Output of a DFT surrogate (not simulated directly):

ML-r2SCAN run on NdCo9Si4 [Cmmm] finished: energy of formation = -0.4 eV per atom
ML-r2SCAN+rVV10 run on TlV5O13 [I-42d] finished: energy of formation = -2.4 eV per atom
ML-r2SCAN run on PtInSi2 [P-1] finished: energy of formation = -0.3 eV per atom
ML-r2SCAN run on Cu3O4 [Immm] finished: energy of formation = -0.5 eV per atom